Surrogate-model predictions

Task: estimate the ML-r²SCAN+rVV10 result for Ni3Se2 (10-11) (R32) deposited on TaN (100) (Fm-3m).
Answer: ideal work of separation (W_sep) 1.47 J/m2

Task: estimate the ML-r²SCAN+rVV10 result for Pmn21 Cu2MgSiS4(010) on Immm Li2PdO2(001).
Answer: ideal work of separation (W_sep) 0.4 J/m2